Task: estimate the ML-r2SCAN result for Hf2 Nb1 Si2 (space group P4/mbm, tetragonal).
Answer: bulk modulus of elasticity 165 GPa

Task: estimate the ML-r2SCAN result for B3 Mg4 O10 Pr1 (space group Cm, monoclinic).
Answer: bulk modulus of elasticity 131 GPa